The following values are all machine-learning estimates of the named functional's results, rather than calculations or measurements. Some random noise has been added.

The ML-predicted r2SCAN meta-GGA number for the dopant segregation energy (best interface site relative to the semiconductor interior, negative if the interface is preferred) of the ScNi$_{2}$Ga/silicon(110) heterointerface hosting nitrogen at an interstitial site (remark: an idealized interface) is -2.51 eV.
System: calcium at a site normally held by Mo with sulfur at a site normally held by Se as its nearest neighbour in 1L molybdenum diselenide; functional: ML-predicted HSE06 hybrid DFT; pair binding strength (energy by which the neutral pair lies below its separate neutral constituents): 0.5 eV.
In the ML-predicted r2SCAN+rVV10 description of the tantalum(110)/scandium oxide (110) stack with 1/3 ML of zirconium between the layers (remark: this method failed a lab check: a work of adhesion's change between two substrates), the work of adhesion (energy per area to part the interface into relaxed surfaces, leaving the impurity where the energy is lower) is 2.2 J/m².
With the ML-predicted HSE06 hybrid DFT functional, the binding energy of the complex (neutral defects, > 0 is attractive) for the Ti interstitial neighboring a substitutional Sb impurity at the F site in fluorite CaF2 works out to 4.8 eV.
The table lists the ML-predicted r2SCAN+rVV10 relaxed work of adhesion for antimony(0001) on Mo-terminated trimolybdenum silicide (001) with sulfur at a coverage of 0.83 ML between them (remark: this method has passed no lab check, and failed one on pairs that react) as 0.39 J/m².
The ML-predicted r2SCAN meta-GGA number for the interfacial segregation energy of one carbon atom in place of a host Si atom at the junction of PdGa (relaxed from COD 8103055) and silicon(111) (remark: an idealized interface) is 0.24 eV.
ML-predicted HSE06 hybrid DFT predicts the binding energy (isolated defects minus complex) for neutral defects for In at the Si position neighboring Pt at an interstitial site in zinc-blende SiGe (ordered alloy) to be 0.87 eV.
The ML-predicted HSE06 hybrid DFT number for the binding energy (positive if they attract) (between neutral defects) of the antimony–hydrogen complex (Sb_O–H_i) in ordered Hf0.5Zr0.5O2 (Pc, long-range-ordered alloy) is about 2.24 eV.
For the molybdenum(110)/yttrium disilicate (110) stack with aluminum at an areal density of 7.6 nm^-2 between the layers (remark: this method failed a lab check: a work of adhesion's change between two substrates), ML-predicted r2SCAN+rVV10 gives the separation energy per unit area (after relaxation, impurity kept on the side that minimizes the energy) as about 1.1 J/m².
What does ML-predicted HSE06 hybrid DFT give for the binding energy of silver on the Mo sublattice as a nearest neighbour of substitutional arsenic on the S site in 1L molybdenum disulfide (remark: all defects neutral)? 1.0 eV.
For substitutional boron at the interface of lutetium monosilicide (CrB type) on SiGe(001) (remark: an idealized interface), the ML-predicted r2SCAN meta-GGA interface segregation energy (lowest-energy interface site minus semiconductor bulk site) is -0.8 eV.
For a system consisting of a film of lead(001) on TaN-terminated ε-TaN-type tantalum nitride (11$\bar{2}$1) with chromium at 0.44 monolayer coverage at the interface (remark: not checked against measurements), the ML-predicted r2SCAN meta-GGA impurity-modified work of separation is 1.6 J/m².
Evaluating the binding energy (positive if they attract) (between neutral defects) for Cl on S's site next to La on Mo's site in 2H-MoS2 (P63/mmc) with ML-predicted HSE06 hybrid DFT gives about 1.77 eV.
For Au_Si-Sc_i in zinc-blende SiGe (ordered arrangement of the alloy atoms), the association energy (positive = bound) for neutral pair from neutral constituents expected from ML-predicted HSE06 hybrid DFT is 2.5 eV.
The ML-predicted HSE06 hybrid DFT value of the binding energy (positive if they attract) (between neutral defects) for O on Ge's site next to Sr on Ge's site in zinc-blende SiGe (F-43m, an ordered alloy) is 3.46 eV.
Question: For Cu on Ca's site next to H on F's site in CaF2 (Fm-3m), what is the binding energy (positive if they attract) (between neutral defects) in ML-predicted HSE06 hybrid DFT? Answer: 2.1 eV.
